# A fitted model's guesses for materials that may not exist (not simulated directly)

Calculations on BeAl4SiO9 (P212121) with ML-DFT-HSE06 yield an electronic permittivity of 2.91.